Task: estimate the ML model of a dielectric-dependent hybrid + spin-orbit coupling result for PbSnO3/BaZrO3 on PbSnO3(001) (remark: this method failed a lab check).
Answer: Ec(BaZrO₃) - Ec(PbSnO₃) 1.41 eV

Q: What does ML-DFT-HSE06 give for a (010) slab of Cu₂Rb₃O₅ [Cmcm] (from the bulk band edges)?
A: The ionization energy is 4.80 eV.

Task: estimate the ML-r2SCAN+U result for CuFe₂ScLaCs₃O₉ [R3] (at 300 K).
Answer: isotopically pure lattice thermal conductivity 2.10 W/(m K)

Task: estimate the ML-r2SCAN+rVV10 result for Th₈H₁₆CuN₈Pt [P-1].
Answer: compression modulus 98 GPa